Machine-learning estimates, not calculations

Q: What does estimated HSE06 hybrid DFT give for the copper-lanthanum pair (Cu_Zn–La_Zn) in zincite (ZnO)?
A: The binding energy (positive if they attract) (between neutral defects) is 0.46 eV.